Machine-learning estimates for materials that may not exist (not simulated directly).

Tl2CrCl2F2 [P-1] was studied in ML-r2SCAN+U+rVV10 shifted to the HSE06 gap, where its refractive index at 589 nm equals 2.05.
K2NaAlP2 [No. 72] was studied in ML-r2SCAN+rVV10 shifted to the HSE06 gap, where its refractive index at 589 nm equals 2.59.
Er2Ti2O5S2 [No. 139] was studied in ML-r2SCAN shifted to the HSE06 gap, where its refractive index at 589 nm equals 2.57.
Within ML-r2SCAN+rVV10 shifted to the HSE06 gap, ZnSc2Te4 [No. 121] is found to have a refractive index at 589 nm of 3.56.
Within ML-r2SCAN shifted to the HSE06 gap, MgThMo3O12 [P63/m] is found to have a refractive index at 589 nm of 2.01.
Within ML-r2SCAN+U shifted to the HSE06 gap, Na2BaCuV2O8 [C2/c] is found to have a refractive index at 589 nm of 1.92.
Within ML-r2SCAN+U shifted to the HSE06 gap, NdAuO3 [No. 149] is found to have a refractive index at 589 nm of 2.32.
LaTaO4 [No. 13] was studied in ML-r2SCAN shifted to the HSE06 gap, where its refractive index at 589 nm equals 2.07.
Ba2Ge [No. 225] was studied in ML-r2SCAN shifted to the HSE06 gap, where its refractive index at 589 nm equals 3.33.
C11H12SClN2O2 [No. 2] was studied in ML-r2SCAN+rVV10 shifted to the HSE06 gap, where its refractive index at 589 nm equals 1.86.
Within ML-r2SCAN shifted to the HSE06 gap, La2MgGeO6 [No. 14] is found to have a refractive index at 589 nm of 2.04.
C4H16As5VO11 [No. 1] was studied in ML-r2SCAN+rVV10 shifted to the HSE06 gap, where its refractive index at 589 nm equals 1.75.
K3In2Cl9 [No. 167] was studied in ML-r2SCAN+rVV10 shifted to the HSE06 gap, where its refractive index at 589 nm equals 1.75.
Within ML-r2SCAN shifted to the HSE06 gap, Na3WO3N [No. 31] is found to have a refractive index at 589 nm of 1.78.
Within ML-r2SCAN shifted to the HSE06 gap, Na4La3YP4F4 [P4/nmm] is found to have a refractive index at 589 nm of 3.13.
SrNd2MgCu2S6 [No. 2] was studied in ML-r2SCAN shifted to the HSE06 gap, where its refractive index at 589 nm equals 2.72.
Within an ML model of an independent-particle absorption spectrum (r2SCAN+rVV10, shifted to HSE06's gap), Ga2HfO5 [No. 63] is found to have a refractive index at 589 nm of 1.93.
Within ML-r2SCAN shifted to the HSE06 gap, NaCa2ReN4 [No. 31] is found to have a refractive index at 589 nm of 2.29.
Within ML-r2SCAN+rVV10 shifted to the HSE06 gap, C11H14BrLaOSe [No. 4] is found to have a refractive index at 589 nm of 1.86.
Ag2Ca3F8 [No. 12] was studied in ML-r2SCAN+U shifted to the HSE06 gap, where its refractive index at 589 nm equals 1.50.
Ra2LaAmSc4O10 [No. 2] was studied in ML-r2SCAN+U shifted to the HSE06 gap, where its refractive index at 589 nm equals 2.25.
Within ML-r2SCAN+rVV10 shifted to the HSE06 gap, CsKAgAs [No. 11] is found to have a refractive index at 589 nm of 3.25.
Zr2SiF6 [No. 12] was studied in ML-r2SCAN+rVV10 shifted to the HSE06 gap, where its refractive index at 589 nm equals 2.66.
Cs2K4Mn2O5 [No. 12] was studied in ML-r2SCAN shifted to the HSE06 gap, where its refractive index at 589 nm equals 1.91.
Within ML-r2SCAN shifted to the HSE06 gap, Ba2FeN2 [No. 2] is found to have a refractive index at 589 nm of 3.13.
Within ML-r2SCAN+rVV10 shifted to the HSE06 gap, Cs2GeS4 [No. 62] is found to have a refractive index at 589 nm of 2.17.
Within ML-r2SCAN+rVV10 shifted to the HSE06 gap, VAg2B4PO12 [P1] is found to have a refractive index at 589 nm of 1.91.
MgCaZrSe4 [No. 74] was studied in ML-r2SCAN shifted to the HSE06 gap, where its refractive index at 589 nm equals 2.92.
C24H24VN6O8S2 [No. 2] was studied in ML-r2SCAN+rVV10 shifted to the HSE06 gap, where its refractive index at 589 nm equals 1.84.
Within ML-r2SCAN+U shifted to the HSE06 gap, PbNiSi2O6 [No. 15] is found to have a refractive index at 589 nm of 1.90.
Within ML-r2SCAN+rVV10 shifted to the HSE06 gap, FrNa2SbCl6 [No. 146] is found to have a refractive index at 589 nm of 1.86.
C13H17NO3SSe2 [No. 2] was studied in ML-r2SCAN+rVV10 shifted to the HSE06 gap, where its refractive index at 589 nm equals 1.96.